Properties predicted by machine learning

With ML-DFT-r2SCAN, we obtain for Sn5AgCu5Al6Lu (No. 166) a predicted VBM–CBM gap of 0.00 eV.

With ML-r2SCAN+U, we obtain for Fe2OF4 (Pmma) a formation energy per atom of -2.38 eV/atom.

Calculations on glassy Hf0.5La0.23Zr0.21Y0.06O1.855 with ML-r2SCAN+rVV10 (remark: a learned potential made the glass) yield a modulus of elasticity of 123 GPa.

Calculations on melt-quenched amorphous Fe0.78Nb0.11B0.11 with ML-DFT-r2SCAN (remark: a learned potential made the glass) yield a dens. of 7.68 g/cm^3.